triclinic ZrZnMo(PO₄)₂ in P-1, (001) surface
functional: ML-r2SCAN+U
γ_surf: 0.60 J m⁻²

ScRh5Te in P4/mmm, (001) surface
functional: ML-RPBE
E_ads of CO (RPBE): -1.85 eV